Machine-learning estimates, not calculations

According to ML-estimated r2SCAN+rVV10, InAs(110)/K2Se3(100) has a separation work of 0.6 J m-2.
At the ML-estimated r2SCAN+rVV10 level, PdAs2(110)/Sc2C(0001) shows a separation work of 3 J m-2.
According to ML-estimated r2SCAN+rVV10, Fm-3m NiSi2(110) on Fm-3m Pd(111) has a separation work of 4.2 J m-2.
At the ML-estimated r2SCAN+rVV10 level, Mo2C(101)/KSmS2(0001) (remark: this method failed a lab check: work of separation) shows a separation work of 0.8 J m-2.
According to ML-estimated r2SCAN+rVV10, CoPt(100)/BaSiN2(010) (remark: this method failed a lab check: work of separation) has a separation work of 0.9 J m-2.
At the ML-estimated r2SCAN+rVV10 level, LaB6(111)/Sr2Nb5O9(001) shows a separation work of 1 J m-2.
At the ML-estimated r2SCAN+rVV10 level, Os(10-11)/Al(111) shows a separation work of 5.2 J m-2.
At the ML-estimated r2SCAN+rVV10 level, P-3m1 BaMg2P2(10-11) on F-43m SiC(100) shows a separation work of 2.3 J m-2.
According to ML-estimated r2SCAN+rVV10, body-centered cubic W(110)/ErMg(100) has a separation work of 3.3 J m-2.
According to ML-estimated r2SCAN+rVV10, TbZn(110)/PdAs2(100) has a separation work of 2.5 J m-2.
According to ML-estimated r2SCAN+rVV10, YH2(111)/AuZn(111) has a separation work of 2 J m-2.
At the ML-estimated r2SCAN+rVV10 level, ScAl3(100)/InSe(0001) (P63/mmc) (remark: this method failed a lab check: work of separation) shows a separation work of 0.7 J m-2.